# Properties predicted by machine learning for real and hypothetical materials (not first-principles results)

compound; symmetry; case; theory; isotropic part of the surface stress tensor (positive for tension) [N/m]
SrCa2Au4; No. 71; (1 0 1) facet; ML-r2SCAN meta-GGA; 0.44